Surrogate-model predictions

compound, space group, system, functional, remark, result
polar orthorhombic HfO2, -, Hf_O substitutional defect directly beside a single Si atom replacing Hf, ML-estimated HSE06, shallow levels aren't counted, transition level below conduction band (+4/+2) 2.8 eV
4H-SiC, P63mc, nearest-neighbor pair of S replacing a C atom and As replacing a Si atom, ML-estimated HSE06, -, binding energy evaluated at the conduction band's bottom 1.05 eV
α-Al2O3, -, Fe on the Al site next to a Mo_Al substitution, estimated HSE06, -, Fermi-level-dependent binding energy at the valence band's top -1.68 eV